Estimated by a model fitted to DFT

estimated r²SCAN+rVV10 predicts that K2S3(100) [Cmc21]/MgWO4(110) [P2/c] has a work of separation of 0.56 J/m^2.
estimated r²SCAN+rVV10 predicts that Au(111) on Al-ended LiAlO2(101) (γ-LiAlO2 structure) (remark: this method failed a lab check: a work of adhesion's change between two substrates) has a work of separation of 0.82 J/m^2.
estimated r²SCAN+rVV10 gives the V(110)–VN(001) interface (remark: this method has passed no lab check, and failed one on pairs that react) a work of separation of 3.96 J/m^2.
estimated r²SCAN+rVV10 predicts that TiB2(0001) [P6/mmm]/Co(100) [Fm-3m] has a work of separation of 5.6 J/m^2.
estimated r²SCAN+rVV10 predicts that InI(001) [Cmcm]/C(111) [Fd-3m] has a work of separation of 1.3 J/m^2.
estimated r²SCAN+rVV10 gives C2/m TaAs2(20-1) on Im-3m Mo(110) a work of separation of 3.64 J/m^2.
estimated r²SCAN+rVV10 predicts that Ti3Al(10-10) [P63/mmc]/GaGeTe(0001) [R-3m] (remark: this method failed a lab check: work of separation) has a work of separation of 1.73 J/m^2.
estimated r²SCAN+rVV10 gives Ru(0001) [P63/mmc]/GdGaO3(110) [Pnma] (remark: this method failed a lab check: work of separation) a work of separation of 1.74 J/m^2.
estimated r²SCAN+rVV10 predicts that CaCN2(01-12) [R-3m]/Bi2O3(010) [P21/c] has a work of separation of 0.48 J/m^2.
estimated r²SCAN+rVV10 gives P4/mmm CuAu(001) on Immm Na2PtO2(011) (remark: this method failed a lab check: work of separation) a work of separation of 0.75 J/m^2.
estimated r²SCAN+rVV10 predicts that Fdd2 Ba3P4(010) on P-3m1 SrMg2N2(0001) has a work of separation of 0.63 J/m^2.
estimated r²SCAN+rVV10 predicts that InBi(001) [P4/nmm]/Nb2AlC(0001) [P63/mmc] has a work of separation of 2.43 J/m^2.
estimated r²SCAN+rVV10 predicts that Fm-3m La(111) on Pmmn Cu3Sn(001) has a work of separation of 2.32 J/m^2.
estimated r²SCAN+rVV10 gives the Li(110)–Si-terminated V3Si(111) interface (remark: this method has passed no lab check, and failed one on pairs that react) a work of separation of 2.1 J/m^2.
estimated r²SCAN+rVV10 predicts that the Co(0001)–MgWO4(−111) interface (remark: this method failed a lab check: a work of adhesion's change between two substrates) has a work of separation of 1.01 J/m^2.
estimated r²SCAN+rVV10 gives GaSe(0001) [P63/mmc]/SrCl2(111) [Fm-3m] a work of separation of 0.18 J/m^2.
estimated r²SCAN+rVV10 gives TiSi(001) [Pnma]/Ti3Se4(10-10) [P63/m] a work of separation of 1.66 J/m^2.
estimated r²SCAN+rVV10 gives Ti2Se(100) [Pnnm]/PtS(101) [P42/mmc] (remark: this method failed a lab check: work of separation) a work of separation of 3.07 J/m^2.
estimated r²SCAN+rVV10 gives YNi2(111) [Fd-3m]/YAlO3(110) [Pnma] (remark: this method failed a lab check: work of separation) a work of separation of 2.59 J/m^2.
estimated r²SCAN+rVV10 predicts that Ag2F(01-11) [P-3m1]/AlTi4N3(0001) [P63/mmc] has a work of separation of 3.89 J/m^2.
estimated r²SCAN+rVV10 predicts that AuSn(10-10) [P63/mmc]/NiTe2(0001) [P-3m1] has a work of separation of 0.71 J/m^2.
estimated r²SCAN+rVV10 predicts that WP2(010) [Cmc21]/Zn2PN3(100) [Cmc21] (remark: this method failed a lab check: work of separation) has a work of separation of 0.66 J/m^2.
estimated r²SCAN+rVV10 gives HfMo2(100) [Fd-3m]/NbSb2(20-1) [C2/m] a work of separation of 3.12 J/m^2.
estimated r²SCAN+rVV10 predicts that NiAl(110) [Pm-3m]/InF3(01-12) [R-3c] (remark: this method failed a lab check: work of separation) has a work of separation of 1.1 J/m^2.
estimated r²SCAN+rVV10 predicts that R-3m PtTe(0001) on I41/amd YSi2(001) has a work of separation of 0.68 J/m^2.
estimated r²SCAN+rVV10 predicts that Rh(100) [Fm-3m]/Si3N4(10-10) [P63/m] (remark: this method failed a lab check: work of separation) has a work of separation of 3.06 J/m^2.
estimated r²SCAN+rVV10 predicts that TiSi2(010) [Fddd]/CsCl(100) [Pm-3m] (remark: this method failed a lab check: work of separation) has a work of separation of 0.63 J/m^2.
estimated r²SCAN+rVV10 gives TiB2(0001) [P6/mmm]/Sc2C(0001) [P-3m1] a work of separation of 5.06 J/m^2.
estimated r²SCAN+rVV10 gives Al(100) [Fm-3m]/PdCu3(111) [Pm-3m] a work of separation of 3.28 J/m^2.
estimated r²SCAN+rVV10 gives C2/c V2Se9(110) on I4/mmm SnF4(001) a work of separation of 0.2 J/m^2.
estimated r²SCAN+rVV10 predicts that Pm-3m Sr3BiN(110) on F-43m CuI(110) has a work of separation of 0.56 J/m^2.
estimated r²SCAN+rVV10 gives F-43m GaSb(100) on Pm-3m TlCl(100) a work of separation of 0.3 J/m^2.